Estimates, from a fitted model

# ML-estimated longitudinal sound speed [km·s⁻¹]
BaMnAs, 3.72
NaAlS2 (I-42d), 5.0
NaFe0.17Cu0.83As, 3.90
CaNb3F17, 3.52
Cu0.96Co0.04MnSb, 4.17
LiCoSb, 4.36
EuCoO3, 6.1
Er3CdI10Br, 2.20
Yb9Zn0.25Mn3.75Bi9, 2.74
Sc2GeO4, 7.1
ZnZrN2, 6.9
TiCrSb, 5.0
Pd3.15Ni17.85B6Sb2, 5.6
CoBr3 (cobalt(III) bromide), 2.53
Cu4GeP10, 6.1
LuSbMg, 3.94